These calculated values have been blurred a little, so none is exact

{"compound": "4H-SiC", "space_group": "P63mc", "system": "complex of the O-on-C substitution and S at a site normally held by C at nearest-neighbour separation", "method": "approximate HSE06", "binding energy for O_C(0) + S_C(0) → O_C–S_C(0) [eV]": 0.8}
{"compound": "germanium", "system": "Al at a Ge site paired with C substituting for Ge", "method": "approximate HSE06", "binding energy evaluated at mid-gap [eV]": 0.81}
{"compound": "monoclinic Ga2O3", "system": "substitutional Hf on the Ga site in the first coordination shell of S at a site normally held by O", "method": "approximate HSE06", "binding energy of the complex formed via Hf_Ga(+1) + S_O(0) → Hf_Ga–S_O(+1) [eV]": -1.05}
{"compound": "quartz (SiO2)", "space_group": "P3221", "system": "vacant O site beside P in place of one Si atom", "method": "approximate HSE06", "remark": "P_Si–v_O(+3) may not be converged", "binding energy for P_Si(+1) + v_O(+2) → P_Si–v_O(+3) [eV]": -2.25}